Machine-learning estimates, not calculations

ML-r²SCAN+rVV10 predicts that Tm(10-11) on a NbGe₂(10-10) substrate has an ideal work of separation of 3.25 J m⁻².